Machine-learning estimates, not calculations

PdGe(101) on ScVO4(101) was studied in ML-r2SCAN+rVV10 (remark: this method failed a lab check: work of separation), where its separation work equals 0.74 J/m^2. Within ML-r2SCAN+rVV10, SrSn2As2(0001) on TiH2(101) is found to have a separation work of 0.7 J/m^2. Within ML-r2SCAN+rVV10, TiSi2(010) [Fddd] on Ta2Ni(110) is found to have a separation work of 5.29 J/m^2. Within ML-r2SCAN+rVV10, YMg(100) on NdHg(111) is found to have a separation work of 2.15 J/m^2. Be(0001)/CoSi2(110) was studied in ML-r2SCAN+rVV10 (remark: this method has passed no lab check, and failed one on pairs that react), where its ideal work of separation (W_sep) equals 3 J/m^2. Within ML-r2SCAN+rVV10, Hf5Si3(0001) on As(0001) is found to have a separation work of 2.88 J/m^2. Within ML-r2SCAN+rVV10, Sn(101) on AlP(111)A (remark: this method failed a lab check: work of separation) is found to have a separation work of 1.17 J/m^2. HfIr3(111) on SrCaGe(001) was studied in ML-r2SCAN+rVV10 (remark: this method failed a lab check: work of separation), where its separation work equals 2.37 J/m^2. K2PtCl6(100) on B(01-12) was studied in ML-r2SCAN+rVV10, where its separation work equals 1.15 J/m^2. Within ML-r2SCAN+rVV10, Zr3Al3C5(0001) on CdF2(111) (remark: this method failed a lab check: work of separation) is found to have a separation work of 2.79 J/m^2. Fm-3m TiC(100) on Pbcn FeAl3Si2(100) was studied in ML-r2SCAN+rVV10, where its separation work equals 2.17 J/m^2. Within ML-r2SCAN+rVV10, ZnAs2(100) on SrO(100) is found to have a separation work of 0.41 J/m^2. Nb3Si2(100) on Hf2S(10-10) was studied in ML-r2SCAN+rVV10, where its separation work equals 2.89 J/m^2. Pm-3m RbAu(100) on C2/m Sb2AsS2(20-1) was studied in ML-r2SCAN+rVV10, where its separation work equals 0.55 J/m^2. YbPd(111) on KMgF3(110) was studied in ML-r2SCAN+rVV10 (remark: this method failed a lab check: work of separation), where its separation work equals 0.92 J/m^2. PrMg2(110) on Tm(0001) was studied in ML-r2SCAN+rVV10, where its separation work equals 2.09 J/m^2. VIr3(111) on ScGe2(010) was studied in ML-r2SCAN+rVV10, where its separation work equals 3.85 J/m^2. Within ML-r2SCAN+rVV10, TiSe2(0001) on Ti2O3(11-20) is found to have a separation work of 0.57 J/m^2. VN(100) on MnSb(10-10) was studied in ML-r2SCAN+rVV10, where its separation work equals 0.85 J/m^2. LaBO3(101) on monoclinic BiVO4(010) was studied in ML-r2SCAN+rVV10, where its separation work equals 1.01 J/m^2. ZrSi2(021) on LaCu2(0001) was studied in ML-r2SCAN+rVV10, where its separation work equals 2.91 J/m^2. Pnnm NiSb2(101) on I4/mcm Hf2Si(001) was studied in ML-r2SCAN+rVV10, where its separation work equals 3.53 J/m^2. Within ML-r2SCAN+rVV10, HfSi2(021) on WP2(010) is found to have a separation work of 1.71 J/m^2. Within ML-r2SCAN+rVV10, YB2(11-20) on KMgH3(100) (remark: this method failed a lab check: work of separation) is found to have a separation work of 0.95 J/m^2.